| crystal | symmetry | case | theory | remark | result |
|---|---|---|---|---|---|
| potassium niobium oxide (KNbO₃) | R-3 | - | ML-r2SCANh | without LO-TO splitting | maximum zone-center phonon frequency (no LO-TO splitting) 782 cm-1 |
| Ag₃Ga₃GeSe₈ | P-1 | - | ML-r2SCAN+rVV10 | - | m_e* 0.177 m_e |
| N in W at 500 K | - | - | ML-r2SCAN meta-GGA | - | ΔG_seg at grain boundaries -2.88 eV |
| Mg₀.₇₅Sn₀.₂₅O₁.₂₅ glass | - | - | ML-r2SCAN meta-GGA | a learned potential made the glass | static dielectric constant 12.0 |
| manganese niobium ruthenium selenide (Mn₅Nb₃Ru₂Se₁₄) | P6₃22 | - | ML-HSE06 hybrid DFT | - | estimated E_g 0.08 eV |
| SrMgOxNy glass (Sr:Mg = 86:14, O:N = 67:33) | - | - | ML-r2SCAN with HSE06's shift | a learned potential made the glass; this method failed a lab check | estimated Tauc optical gap 2.34 eV |
| Cu | Fm-3m | dilute Rh solute | ML-r2SCAN meta-GGA | - | solution enthalpy referenced to the pure solute element 0.00 eV |
| Ca₁₀Co₆₄H₅Si₂₁ glass (density 1.934 g/cm³) | - | - | ML-r2SCAN meta-GGA | a learned potential made the glass | static dielectric constant 13.5 |